{"formula": "LaInN2", "sg": "P4/mmm", "xc": "ML-r2SCAN+rVV10", "rms Fermi velocity ⟨v_F²⟩^(1/2) [×10⁵ m/s]": 4.6}
{"formula": "Ba3NiHf4O12", "sg": "Pm", "xc": "ML-r2SCAN+SOC", "valence-band spin-splitting constant [eV Å]": 0.082}
{"formula": "Rh1 Si4", "sg": "#15", "xc": "ML-r2SCAN", "stiffness coefficient c11 [GPa]": 235}
{"formula": "Nb2PdAl3", "sg": "P63/mmc", "xc": "ML-r2SCAN", "stiffness coefficient c11 [GPa]": 299}
{"formula": "Ba1 Co1 La2 S5", "sg": "#140", "xc": "ML-r2SCAN", "electron density-of-states effective mass [m₀]": 1.8}
{"formula": "Hf2 Mo1 N6 W1", "sg": "#14", "xc": "ML-r2SCAN", "abs. cross section per particle volume (small sphere in water, 400–700 nm) [μm²/μm³]": 9}
{"formula": "CH3Cl3Os", "sg": "Cm", "xc": "ML-r2SCAN+rVV10", "estimated smallest direct gap including spin–orbit coupling (SOC) [eV]": 1.0}
{"formula": "Ge6 Mn4 Zr1", "sg": "#2", "xc": "ML-r2SCAN", "DOS at E_F with SOC [per eV per atom]": 0.40}
{"formula": "Cr2O3(PO4)2", "sg": "Pnma", "case": "at 300 K", "xc": "ML-r2SCAN", "κ_L at 100 nm grain size [W/(m K)]": 1.6}
{"formula": "Ag1 Fe2 In1 Se4", "sg": "#121", "xc": "ML-r2SCAN", "VB1–VB2 splitting in the spin channel of the VBM [eV]": 0.26}
{"formula": "Ge1 S2 Se2 Sr2", "sg": "#40", "xc": "ML-r2SCAN+rVV10 and r2SCAN", "highest longitudinal piezoelectric constant e [C/m2]": 0.5}
{"formula": "Ag3 S4 Ta1", "sg": "#62", "xc": "ML-r2SCAN+rVV10 shifted to the HSE06 gap", "photon energy hν at the 1 per micron onset of direct absorption [eV]": 2.9}
{"formula": "Ag2 Bi1 S4 Sc1", "sg": "#10", "xc": "ML-HSE06", "α_e [Å³ per formula unit]": 30}
{"formula": "Ge4 Rh2 Zr5", "sg": "#55", "xc": "ML-r2SCAN", "lowest bulk plasmon energy [eV]": 18}
{"formula": "Na1 Rb7 S16 Ta4 Tl4", "sg": "#76", "xc": "ML-r2SCAN+rVV10 shifted to the HSE06 gap", "ordinary index n_o at 589 nm (E ⊥ c)": 2.3}
{"formula": "Au8 In7 La10 Mg1", "sg": "#8", "xc": "ML-r2SCAN", "Im ε_inter at ħω = 3 eV": 10}